Mg3IrO6 [Pca2_1] / ML-DFT-r2SCAN / magnetic moment per atom: 0.000 Bohr magnetons per atom
K3CaNp2O9 [P-6m2] / ML-r2SCAN+U / vibrational free energy F_vib at T = 600 K: -100 meV atom⁻¹